Formula  Space group  System  Method  Remark  Result
Ag₃Ti₁₂GeCN₄  P6₃/mmc, hexagonal  (112̄8) surface plane  an ML model of the study of adsorption in HSE06 (starting from r²SCAN's structures)  -  energy of adsorption of H₂O from the Heyd–Scuseria–Ernzerhof (HSE06) functional -1.2 eV
SnSrP₁₄  Pnma, orthorhombic  N_P center  ML-DFT-HSE06  further charges may be stable  (0/-) charge transition level above the VBM 2.0 eV
a-(SiO₂)₀.₆₂(HfO₂)₀.₂(TiO₂)₀.₁₈  -  -  an ML model of a learned potential  -  ρ_mass 3.2 g cm⁻³
P6₃mc CdS(0001)B grown on Pm3̄m CsAu(110)  -  -  ML-r²SCAN+rVV10  this method failed a lab check  ideal work of separation (W_sep) 0.7 J m⁻²